Estimated by a model fitted to DFT

{"compound": "I4/mmm TiAl3(101) on P63/mmc Dy(10-11)", "method": "ML-r2SCAN+rVV10", "W_sep [J/m²]": 2.79}